Learned estimates of DFT results for known or invented materials (not simulated directly).

| Formula | Symmetry | System | Theory | Remark | ε(+/0) − Ev [eV] |
|---|---|---|---|---|---|
| Ga27P26N | P1 | N on Ga's site | ML-r2SCAN with HSE06 band edges | further charges may be stable | 0.5 |
| ordered BeTe0.8Se0.2 | I-4m2, no. 119 | F_Se | ML-DFT-HSE06 | further charges may be stable | 1.9 |